Machine-learning estimates, not calculations

{"compound": "4H-silicon carbide", "space_group": "P6_3mc", "system": "vacancy-mediated Mn diffusion on the C sublattice, q = +1", "method": "estimated DFT-r2SCAN", "migration barrier [eV]": 4.49}